Values estimated by a neural network for materials that may not exist (not calculations)

Formula  Space group  System  Method  Result
Ba2SnSb2  Cmc21  for T = 300 K  ML-r2SCAN+rVV10  heat-capacity-weighted relative anharmonic linewidth (% of phonon frequency) 1.88
Am2Ge2Se5S2  I4/mmm  -  ML-DFT (r2SCAN)  reflectivity for light of wavelength 633 nm 22.3 %
Sr2BaAs2S6  P-3  -  ML-r2SCAN+rVV10 and r2SCAN  total IR intensity 3127 km/mol
Sr6TaS8  Fm-3m  for T = 300 K  ML-DFT (r2SCAN)  τ_median of heat-conducting phonons 13.1 ps